Surrogate-model predictions

## MgAu (111) on a VIr3 (111) substrate
surrogate r2SCAN+rVV10 results
work of separation: 2.94 J/m²